Estimates, from a fitted model

Table. ML-estimated high-frequency dielectric constant.
YInS3 | 6.0
LiNbSiO5 | 3.7
CaGeTeSe2 | 6.9
Rb1.44Mn5.51Ti2.49O16 | 5.2
Cr2CO8 | 3.9
Rb6Ba3Ag2O7 | 3.6
MgTa2Pb3Br9 | 5.8
Ge0.91Cr0.09Te (R3m) | 32
Na2Zn5As4 | 11
Cs3HBrCl3 | 2.6
Na3AuO3 | 3.3
TlGaS1.94O0.06 (C2/c) | 6.3
Rb4Cu4Cl10O | 3.1
LiMn3NbSi4O14 | 3.2
RuS1.94Se0.02 | 13
K3Sr3Ti6Be3N13 | 5.6